# Values estimated by a neural network for materials that may not exist (not simulated directly)

Crystal, Symmetry, Method, Width of hyperbolic range [eV]
PtPd₃IrInCa₂, #8, ML-DFT-r2SCAN, 0.000
Y₂RhGeIn₄, #38, ML-DFT-r2SCAN, 0.000
NiScB₄, #65, ML-DFT-r2SCAN, 0.000
Ga₁₄AgSn, #123, ML-DFT-r2SCAN, 0.000
La2Mg6Sn3, P-62m, ML-DFT-r2SCAN, 0.000
Pt₂Y₅Sb, #140, ML-DFT-r2SCAN, 0.000
SnTi₈SbAs₂S₄, #63, ML-DFT-r2SCAN, 0.000
Al₃Co₂Y, #74, ML-DFT-r2SCAN, 0.000
La₄Zr₂BiSb₉Pt₃, #62, ML-r²SCAN+rVV10, 0.000
Sc6RhPd5, Cmmm, ML-DFT-r2SCAN, 0.000
PuSc₅N₄, #87, ML-DFT-r2SCAN, 0.000
La4PNI2, R3m, ML-DFT-r2SCAN, 0.000
SrYMg3Sc2, Cm, ML-DFT-r2SCAN, 0.000
LaPdYS3, P21/m, ML-DFT-r2SCAN, 0.000
Ti₅As₂S, #55, ML-DFT-r2SCAN, 0.000
Ir₅W₄Nb, #123, ML-DFT-r2SCAN, 0.000
Sn₄InTe₅, #71, ML-r²SCAN+rVV10, 0.000
RuZr₃O₆, #148, ML-DFT-r2SCAN, 0.048
Sr3Ag3Al2, Cmcm, ML-DFT-r2SCAN, 0.000
Co8Rh, I4/mmm, ML-DFT-r2SCAN, 0.000
Cu₄InK₃P₄F₄, #129, ML-DFT-r2SCAN, 0.747
CaLaBa, #44, ML-DFT-r2SCAN, 0.000
Al₂In₇Ba₃, #166, ML-DFT-r2SCAN, 0.000
Mg3Pt5B2, P4/mbm, ML-DFT-r2SCAN, 0.000
Ni₅LiSi₃, #193, ML-DFT-r2SCAN, 0.000
MgRuBi, P4/nmm, ML-DFT-r2SCAN, 0.000
Mg₂Te₃In₂, #166, ML-DFT-r2SCAN, 0.003
NbMoTi₄, #123, ML-DFT-r2SCAN, 0.000
Sn₄Zn₃IrSr₂, #47, ML-DFT-r2SCAN, 0.000
Pt₅VMg₄, #123, ML-DFT-r2SCAN, 0.000
Cu₇Rh₃, #12, ML-DFT-r2SCAN, 0.000
Pt₄Al₇Ac₂Sr₄, #44, ML-DFT-r2SCAN, 0.000